Please note that all values here are machine-learned estimates of the indicated method's results, not actual calculations or measurements. Some random noise has been added.

The entry for the Nb interstitial at the interface of Si(001) with an overlayer of Hf3Ge2 (U3Si2 type) (remark: an idealized interface) records the ML-predicted r2SCAN dopant segregation energy (best interface site relative to the semiconductor interior, negative if the interface is preferred) as -2.5 eV.
The ML-predicted r2SCAN prediction for the segregation energy (negative when the best interface site is more stable than a site inside the semiconductor) of interstitial Hf where HfSn meets Si(001) (remark: an idealized interface) is -3.1 eV.
Property: binding energy (separated minus paired, all defects neutral); system: a single Mo atom replacing N in the first coordination shell of In substituting for N in orthorhombic Si2N2O; ML-predicted HSE06 value: 1.77 eV.
For Mg on the Zn sublattice immediately neighbouring a single Si atom replacing Zn in zinc-blende ZnSe (remark: all defects neutral), the binding energy at the ML-predicted HSE06 level of theory is about 1.1 eV.
The pairing energy (isolated neutral defects minus neutral pair, positive if bound) that ML-predicted HSE06 assigns to the Ta_Y substitutional defect and Ti on the Y sublattice side by side in Y2O3 is -0.1 eV.
We report the ML-predicted HSE06 neutral-pair binding energy (positive when the pair is more stable than its separate neutral parts) for the vanadium interstitial and the Zn_Ge substitutional defect side by side in SiGe, ordered as zinc blende (the real alloy is random) as 2.0 eV.
With the ML-predicted r2SCAN functional, the relaxed work of separation (cost per unit area of detaching the film, with the impurity on the more favourable face) for the Au(001)/TiSi(110) (FeB structure) boundary decorated with a sheet density of 9.9e14 Cl atoms per cm² (remark: not checked against measurements) works out to 0.0 J/m2.
According to ML-predicted HSE06, the interstitial detachment energy (cost of moving the added interstitial far from the cluster, all species neutral) for the complex formed when Au at an interstitial site joins the vacancy-dopant cluster C4V in germanium equals 4.02 eV.
Result for a single Ru interstitial attached to a vacancy whose nearest neighbours include three S in Si, ML-predicted HSE06 level, interstitial trapping energy (energy before capture minus energy after, neutral charge states throughout): about 1.6 eV.
Based on ML-predicted r2SCAN, the interfacial segregation energy (energy at the preferred interface site, taking the semiconductor interior as zero) for a single Li interstitial sitting between the Ca film and the Si(111) surface (remark: an idealized interface) is estimated at -0.2 eV.
Applied to an interface holding 13.2 atoms/nm² of Si between Na(110) and TiO2-ended SrTiO3(001) (cubic perovskite structure) (remark: not checked against measurements), ML-predicted r2SCAN gives the impurity-modified work of separation as 0.7 J/m2.
If you need the bulk-to-interface transfer energy (dopant energy at the best interface site minus that in the semiconductor) for an extra vanadium atom between lattice sites at the Si(110) face beneath a layer of ScRh3 (relaxed from COD 2310176) (remark: an idealized interface), ML-predicted r2SCAN gives -2.6 eV.
With ML-predicted HSE06, the neutral-pair binding energy (positive when the pair is more stable than its separate neutral parts) for substitutional Ga on the Be site and P on the O sublattice side by side in BeO is 5.6 eV.
In the case of Ca on a host lattice site and a single C interstitial on neighbouring sites in germanium, the binding energy (drop in energy from two distant neutral defects to one neutral pair) from ML-predicted HSE06 is about 2.2 eV.
As for Al on the Ge sublattice at the interface between NiB and Ge(110) (remark: an idealized interface), the dopant segregation energy (best interface site relative to the semiconductor interior, negative if the interface is preferred) with ML-predicted r2SCAN comes out at -1.33 eV.
As for the first-neighbour pair formed by a vacancy on the Si sublattice and C on the Si sublattice in ZrSiO4 (I41/amd), the association energy (energy released on pairing, with all species neutral) with ML-predicted HSE06 comes out at about 0.6 eV.
